README: all listed values are machine-learned estimates of what the stated method would give and should not be cited as calculations or measurements. Some random noise has been added.

The table lists the ML-r2SCAN+rVV10 work of separation (relaxed, with the impurity staying on whichever surface gives the lower energy) for corundum-type In2O3(0001) coated with Cu(111), with C at 0.15 monolayer coverage at the boundary (remark: this method failed a lab check: a work of adhesion's change between two substrates) as 1.7 J/m².
When ζ-Fe2N-type Mo2C(111) covered first with C at 1/2 monolayer coverage and then with Pb(001) (remark: not checked against measurements) is treated with ML-r2SCAN, the relaxed interfacial work of separation is 1.1 J/m2.
The ML-r2SCAN+rVV10 interfacial work of separation (both surfaces relaxed, impurity retained by the one that binds it more strongly) for Mo(110)/Mo-ended cubic perovskite-type SrMoO3(001) with 4.8 Si atoms per square nanometre between film and substrate (remark: this method has passed no lab check, and failed one on pairs that react) is 2.08 J/m².
For the relaxed film-substrate work of separation for an overlayer of Al(111) on Ti-ended Mn5Si3-type Ti5Si3(0001) with C at a dose of 6.3e14 cm^-2 at the buried interface (remark: not checked against measurements), the ML-r2SCAN value is 2.32 J/m².
Checked the ML-r2SCAN relaxed work of separation for a film of TiN(001) on WC-ended W2C(110) (ζ-Fe2N structure) with S at a coverage of 0.56 ML at the interface (remark: not checked against measurements) and got about 0.72 J/m2.
ML-r2SCAN predicts the relaxed separation work for the Ce(001)/anti-CdI2-type Ta2C(01-12) junction incorporating F at 4.4 atoms per nm² (remark: not checked against measurements) to be about 2.5 J/m².
For the interface between Sn(100) and BaO(001) (rock salt structure) containing Si at 10.9 atoms per nm² (remark: not checked against measurements), the relaxed separation work at the ML-r2SCAN level of theory is 1.0 J/m2.
For Ga(010) on CrB-type TaB(111) with Cr at an areal density of 12.3 nm^-2 where the two meet (remark: not checked against measurements), the ML-r2SCAN relaxed film-substrate work of separation is 4.27 J/m2.
For a system consisting of the Sn(100)/OsB2(210) (ruthenium diboride structure) boundary decorated with S at 1.17 monolayer coverage (remark: this method has passed no lab check, and failed one on pairs that react), the ML-r2SCAN+rVV10 relaxed work of adhesion is 0.70 J/m2.
